Estimates for ideal, clean interfaces

At the ML-predicted r2SCAN+rVV10 level, Pnma NiGe(001) on P42/mnm SnO2(100) (remark: this method failed a lab check: work of separation) shows a W$_{sep}$ of 1.3 J m⁻².

At the ML-predicted r2SCAN+rVV10 level, zirconium tritelluride (001) on a platinum manganese (001) substrate shows a W$_{sep}$ of 1.9 J m⁻².

At the ML-predicted r2SCAN+rVV10 level, LaZn(110) on a ferroelectric orthorhombic hafnium oxide (100) substrate (remark: this method failed a lab check: work of separation) shows a W$_{sep}$ of 1.67 J m⁻².

According to ML-predicted r2SCAN+rVV10, titanium(0001) on top of nickel monosilicide (011) (remark: this method has passed no lab check, and failed one on pairs that react) has a W$_{sep}$ of 4.4 J m⁻².

At the ML-predicted r2SCAN+rVV10 level, silver(111) on an Ag$_3$Sn(001) substrate shows a W$_{sep}$ of 1.98 J m⁻².

At the ML-predicted r2SCAN+rVV10 level, niobium diselenide (0001) on a trimolybdenum silicide (100) substrate shows a W$_{sep}$ of 2.18 J m⁻².

According to ML-predicted r2SCAN+rVV10, Fm-3m Pb(111) on Pnma TcP3(100) (remark: this method failed a lab check: work of separation) has a W$_{sep}$ of 1.25 J m⁻².

At the ML-predicted r2SCAN+rVV10 level, Pnnm PtGe2(101) on R-3m CuInO2(01-12) (remark: this method failed a lab check: work of separation) shows a W$_{sep}$ of 1.29 J m⁻².

At the ML-predicted r2SCAN+rVV10 level, Fm-3m CaF2(111) on Fm-3m BaS(100) shows a W$_{sep}$ of 0.39 J m⁻².

According to ML-predicted r2SCAN+rVV10, Ge$_2$As$_2$Te$_5$(0001) on a palladium thiophosphate (0001) substrate has a W$_{sep}$ of 0.17 J m⁻².

According to ML-predicted r2SCAN+rVV10, BaAg$_2$(011) on a ThIr$_5$(0001) substrate has a W$_{sep}$ of 2.81 J m⁻².

At the ML-predicted r2SCAN+rVV10 level, Ru$_4$Si$_3$(001) on a PdCu$_3$(100) substrate shows a W$_{sep}$ of 3.7 J m⁻².

According to ML-predicted r2SCAN+rVV10, cobalt(0001) on top of niobium nitride (110) (remark: this method has passed no lab check, and failed one on pairs that react) has a W$_{sep}$ of 3.79 J m⁻².

At the ML-predicted r2SCAN+rVV10 level, aluminum(001) on top of YB-ended yttrium diboride (11−21) (remark: this method has passed no lab check, and failed one on pairs that react) shows a W$_{sep}$ of 2.51 J m⁻².

At the ML-predicted r2SCAN+rVV10 level, TmIn$_3$(111) on a Ru$_2$B$_3$(10-10) substrate shows a W$_{sep}$ of 2.87 J m⁻².

According to ML-predicted r2SCAN+rVV10, SiGe(110) on a Bi$_2$Te$_2$Se(0001) substrate has a W$_{sep}$ of 0.37 J m⁻².

According to ML-predicted r2SCAN+rVV10, Sc$_3$InN(100) on a nickel monosilicide (001) substrate has a W$_{sep}$ of 2.91 J m⁻².

According to ML-predicted r2SCAN+rVV10, CuAu$_3$(111) on a potassium zinc fluoride (100) substrate (remark: this method failed a lab check: work of separation) has a W$_{sep}$ of 0.73 J m⁻².

According to ML-predicted r2SCAN+rVV10, Fm-3m Cu(110) on I4/mcm BaTe2(100) (remark: this method failed a lab check: work of separation) has a W$_{sep}$ of 1.3 J m⁻².

According to ML-predicted r2SCAN+rVV10, chromium germanium telluride (0001) on a rubidium hexachlorostannate (111) substrate has a W$_{sep}$ of 0.25 J m⁻².

According to ML-predicted r2SCAN+rVV10, sodium(110) on top of yttrium orthosilicate (−111) (remark: this method failed a lab check: a work of adhesion's change between two substrates) has a W$_{sep}$ of 0.79 J m⁻².

According to ML-predicted r2SCAN+rVV10, yttrium monosilicide (010) on a Ni$_5$Ge$_3$(100) substrate has a W$_{sep}$ of 3.09 J m⁻².

At the ML-predicted r2SCAN+rVV10 level, iridium(111) on top of N-ended Ti$_3$AlN(001) (remark: this method has passed no lab check, and failed one on pairs that react) shows a W$_{sep}$ of 4.63 J m⁻².

According to ML-predicted r2SCAN+rVV10, Pnma Nb2C(011) on C2/m MnPS3(001) (remark: this method failed a lab check: work of separation) has a W$_{sep}$ of 1.79 J m⁻².

At the ML-predicted r2SCAN+rVV10 level, tin(100) on a copper scandium oxide (10-10) substrate (remark: this method failed a lab check: work of separation) shows a W$_{sep}$ of 0.55 J m⁻².

According to ML-predicted r2SCAN+rVV10, titanium(10-11) on a Ba$_2$Nb$_5$O$_9$(001) substrate has a W$_{sep}$ of 2.99 J m⁻².

At the ML-predicted r2SCAN+rVV10 level, Pa-3 PtAs2(110) on Fddd InOF(101) shows a W$_{sep}$ of 0.89 J m⁻².

According to ML-predicted r2SCAN+rVV10, iron monosilicide (100) on a Ba$_2$ZrO$_4$(001) substrate has a W$_{sep}$ of 1.98 J m⁻².

At the ML-predicted r2SCAN+rVV10 level, P21/c NdS2(010) on P4/mbm RbAlF4(001) shows a W$_{sep}$ of 0.33 J m⁻².

At the ML-predicted r2SCAN+rVV10 level, yttrium dihydride (110) on a TbMg(110) substrate shows a W$_{sep}$ of 1.81 J m⁻².

At the ML-predicted r2SCAN+rVV10 level, iron(110) on top of calcium fluoride (111) (remark: this method failed a lab check: a work of adhesion's change between two substrates) shows a W$_{sep}$ of 0.65 J m⁻².

According to ML-predicted r2SCAN+rVV10, zinc(0001) on top of yttrium disilicate (110) (remark: this method failed a lab check: a work of adhesion's change between two substrates) has a W$_{sep}$ of 0.67 J m⁻².